compound	space group	system	method	remark	result
amorphous Y0.7Ti0.3O1.65 on InP	-	-	ML-r²SCAN with hybrid band edges	a learned potential made the glass; this method failed a lab check	CBM of the insulator relative to the semiconductor 2.22 eV
CaAgTaS4	Cmcm	at 300 K	ML-r²SCAN+rVV10	-	lattice contribution to thermal conductivity in the isotopically pure limit 0.88 W/mK
CdZn7Se8	F-43m	Cd on Zn's site, in the growth that favours it most	ML-r²SCAN with HSE06 band edges	further charges may be stable	defect formation energy at mid-gap 0.02 eV
rhombohedral LiLaSe₂	R-3m, #166	-	ML-r²SCAN	-	hole eff. mass 1.13 mₑ
Sr2Bi2Se5	P31c	-	ML-r²SCAN and r²SCAN+rVV10	-	total (electronic + ionic) dielectric constant 29.2
rhombohedral Li₃In₃Os₅	R3m, #160	-	ML-r²SCAN+rVV10	-	estimated energy band gap 0.00 eV
Hf₀.₈Al₀.₁₇Ti₀.₀₃O₁.₉₂ glass	-	-	ML-r²SCAN	a learned potential made the glass	static dielectric constant 17.8
monoclinic AgMg₂InS₄	Cm, #8	-	ML-r²SCAN	-	electron effective mass 0.242 mₑ
tetragonal Li₂WS₄	I-42m, #121	-	ML-r²SCAN	-	high-frequency dielectric constant ε∞ (r2SCAN) 4.23
Fd-3m ScNi2(100) on P-3m1 BaMg2P2(0001)	-	-	ML-r²SCAN+rVV10 with HSE06 band edges	this method failed a lab check	n-type Schottky barrier height 0.24 eV
orthorhombic CsMgI₃ (cesium magnesium iodide)	Cmcm, #63	-	ML-r²SCAN	-	clamped-ion dielectric permittivity ε(∞) 3.54
GaN with an a-Y₀.₇Sm₀.₃O₁.₀₉N₀.₂₇ overlayer	-	-	ML-r²SCAN with hybrid band edges	a learned potential made the glass; this method failed a lab check; 4f levels left out	CBM of the insulator relative to the semiconductor 0.97 eV